{"compound": "Ga2AlAsTe3", "space_group": "Cm", "method": "ML-r²SCAN+rVV10", "remark": "without LO-TO splitting", "top optical phonon [cm⁻¹]": 361}
{"compound": "Zn2MnTeO6", "space_group": "Cm", "method": "ML-PBEsol+U", "remark": "without LO-TO splitting", "top optical phonon [cm⁻¹]": 705}
{"compound": "Mg2La2Te2S3", "space_group": "P-3m1", "method": "ML-r²SCAN+rVV10", "remark": "without LO-TO splitting", "top optical phonon [cm⁻¹]": 350}
{"compound": "Ba2YScTe5", "space_group": "Cmc21", "method": "ML-HSEsol", "remark": "without LO-TO splitting", "top optical phonon [cm⁻¹]": 247}
{"compound": "MgCaBaP₂", "space_group": "P3m1, no. 156", "method": "ML-r²SCANh", "remark": "without LO-TO splitting", "top optical phonon [cm⁻¹]": 309}
{"compound": "Cr3GaBi4Ir4O24", "space_group": "R3m", "method": "ML-r²SCAN+U", "remark": "without LO-TO splitting", "top optical phonon [cm⁻¹]": 753}
{"compound": "W₂MoFr₆Cl₁₈", "space_group": "Fm3̄m, no. 225", "method": "ML-r²SCAN+U+rVV10", "remark": "without LO-TO splitting", "top optical phonon [cm⁻¹]": 337}
{"compound": "YAgO3", "space_group": "R-3c", "method": "ML-PBEsol+U", "remark": "without LO-TO splitting", "top optical phonon [cm⁻¹]": 593}
{"compound": "VZrSr₂O₆", "space_group": "P1̄, no. 2", "method": "ML-r²SCAN+U", "remark": "without LO-TO splitting", "top optical phonon [cm⁻¹]": 824}
{"compound": "MnTl₄SiGePtSe₈", "space_group": "I4̄2m, no. 121", "method": "ML-r²SCAN+rVV10", "remark": "without LO-TO splitting", "top optical phonon [cm⁻¹]": 410}
{"compound": "ZnAlLiBrF₇", "space_group": "C2/c, no. 15", "method": "ML-DFT-r2SCAN", "remark": "without LO-TO splitting", "top optical phonon [cm⁻¹]": 656}
{"compound": "K₄FeAgSe₈", "space_group": "P2₁/m, no. 11", "method": "ML-DFT-r2SCAN", "remark": "without LO-TO splitting", "top optical phonon [cm⁻¹]": 294}
{"compound": "MoYB₄", "space_group": "Pbam, no. 55", "method": "ML-DFT-r2SCAN", "remark": "without LO-TO splitting", "top optical phonon [cm⁻¹]": 858}
{"compound": "Zn₃Si", "space_group": "Pm3̄m, no. 221", "method": "ML-DFT-r2SCAN", "remark": "without LO-TO splitting", "top optical phonon [cm⁻¹]": 226}
{"compound": "Ti₉Ac₆Li₁₂O₃₄", "space_group": "P4̄2m, no. 111", "method": "ML-DFT-r2SCAN", "remark": "without LO-TO splitting", "top optical phonon [cm⁻¹]": 838}
{"compound": "TbAg3S3", "space_group": "R-3", "method": "ML-DFT-r2SCAN", "remark": "without LO-TO splitting", "top optical phonon [cm⁻¹]": 290}